Machine-learning estimates for possibly hypothetical materials (not calculations):

| Crystal | Symmetry | Method | Unscreened Drude ħω_p [eV] |
|---|---|---|---|
| SrRhIrSi<sub>2</sub> | I-4m2, #119 | ML-r2SCAN | 4.1 |
| Nb3Rh4Zn | Pmma | ML-r2SCAN | 3.3 |
| Zn<sub>2</sub>CuIn<sub>8</sub> | P4/mmm, #123 | ML-r2SCAN | 8.3 |
| MoIn<sub>5</sub> | P6<sub>3</sub>22, #182 | ML-r2SCAN | 3.5 |
| Ca<sub>3</sub>Hf<sub>4</sub>Zr<sub>12</sub>Ti<sub>9</sub> | P2<sub>1</sub>/m, #11 | ML-r2SCAN | 2.0 |
| Th<sub>4</sub>Al<sub>24</sub>Sn<sub>6</sub>Ge<sub>3</sub>Sb<sub>3</sub> | P4/mmm, #123 | ML-r2SCAN | 3.9 |
| Sn5NiZn4 | P4/mmm | ML-r2SCAN | 7.3 |
| PtIr<sub>2</sub> | I4/mmm, #139 | ML-r2SCAN | 8.4 |
| ordered Ra<sub>7</sub>In<sub>0.5</sub>Ga<sub>0.5</sub> | P4/mmm, #123 | ML-r2SCAN | 1.6 |
| Lu7Mo2Rh2 | Imm2 | ML-r2SCAN | 1.9 |
| La<sub>11</sub>Y<sub>7</sub>Ga<sub>2</sub>Co<sub>28</sub>P<sub>29</sub> | P4/mmm, #123 | ML-r2SCAN | 2.3 |
| ScNiCuTl | F-43m, #216 | ML-r2SCAN | 5.0 |
| Pd<sub>6</sub>Ag<sub>5</sub>Zn | Immm, #71 | ML-r2SCAN | 6.0 |
| Hf4ZnC2S | P-6m2 | ML-r2SCAN | 3.6 |
| Nb<sub>2</sub>VW<sub>3</sub>Ta<sub>6</sub> | Immm, #71 | ML-r2SCAN | 5.6 |
| YPt | Pnma, #62 | ML-r2SCAN | 3.8 |
| Hf<sub>10</sub>Ta<sub>3</sub>Ga<sub>3</sub>Ru<sub>2</sub>Au<sub>2</sub> | Pm, #6 | ML-r2SCAN | 2.7 |
| YMgAuPt | F-43m, #216 | ML-r2SCAN | 6.9 |
| Hf<sub>2</sub>BiAs | P6<sub>3</sub>/mmc, #194 | ML-r2SCAN | 2.4 |
| Ba2Sr3La4Cu6Au12 | Amm2 | ML-r2SCAN | 3.3 |
| Ti2NbMo2B6 | Cmmm | ML-r2SCAN | 4.2 |
| NdSi2Ru2Au2 | C2/m | ML-r2SCAN | 3.6 |
| TiVCAs | P-6m2, #187 | ML-r2SCAN | 2.5 |
| Ba<sub>3</sub>Co<sub>5</sub>Ga | Imma, #74 | ML-r2SCAN | 2.4 |
| Y<sub>3</sub>Pd<sub>4</sub>In<sub>7</sub> | C2/m, #12 | ML-r2SCAN | 3.7 |
| Ni<sub>2</sub>CSb | P4/mmm, #123 | ML-r2SCAN | 5.5 |
| Ca<sub>3</sub>Fe<sub>2</sub>PdO<sub>9</sub> | P-3m1, #164 | ML-r2SCAN+U | 1.7 |
| TbTlSiMo | R-3m, #166 | ML-r2SCAN | 3.2 |
| WRhPd | I4mm, #107 | ML-r2SCAN | 6.4 |
| YHf<sub>2</sub>WRe<sub>5</sub> | Cmcm, #63 | ML-r2SCAN | 3.3 |
| NiAsP | P2<sub>1</sub>3, #198 | ML-r2SCAN | 1.9 |
| Sc7Ti7N12 | R-3 | ML-r2SCAN | 3.1 |